At the ML-r2SCAN+rVV10 level, Ac₄O₄NI (0001) [#164] shows a VBM depth below vacuum of 5.2 eV.
According to ML-r2SCAN meta-GGA, La₆WO₁₂ (0001) [#148] has a VBM depth below vacuum of 5.6 eV.
At the ML-r2SCAN meta-GGA level, ZrAl₄Si₃Ge₆O₂₆ (11-20) [#149] shows a VBM depth below vacuum of 7.6 eV.
At the ML-r2SCAN+rVV10 level, AgBiP₂S₆ (100) [#4] shows a VBM depth below vacuum of 6.2 eV.